# Surrogate-model predictions for known or invented materials (not first-principles results)

Within ML-r2SCAN meta-GGA, TaRuAu2 (space group I4/mmm) is found to have an intraband plasma frequency of 4.41 eV.

a-Si0.61Al0.25Ti0.14O1.387N0.325 was studied in ML-HSE06 hybrid DFT (remark: a learned potential made the glass), where its predicted gap with tail states equals 3.41 eV.